{"formula": "tetragonal Pt3Mg2", "sg": "P4/mbm", "xc": "ML-r2SCAN", "electrical resistivity at 300 K [μΩ cm]": 10.3}
{"formula": "orthorhombic Be4SnSb5", "sg": "Amm2", "xc": "ML-r2SCAN", "shear modulus μ [GPa]": 30.7}